Compound, Space group, Functional, Young's modulus (Y) [GPa]
CrMn2Na2S6, C2/m, ML-DFT (r2SCAN), 70
TiZr6Y2NF3, Pmn2_1, ML-DFT (r2SCAN), 155
P3Tc2Al, P-3m1, ML-DFT (r2SCAN), 271
TiSnO2, P-6m2, ML-DFT (r2SCAN), 125